Approximate values from a learned model for possibly hypothetical materials (not first-principles results):

We ran ML-r²SCAN+U on SrNi2(PO4)2 (space group R-3) and found that its electron effective mass is 21 m_e.
When PaRb2CsO4 (space group C2/m, No. 12) is calculated with ML-DFT-r2SCAN, the electron effective mass is 1.7 m_e.
When Ca7SnN6 (space group Ibam) is calculated with ML-DFT-r2SCAN, the electron effective mass is 0.3 m_e.
When UBa2CsO5 (space group Immm, No. 71) is calculated with ML-r²SCAN+U, the electron effective mass is 1.5 m_e.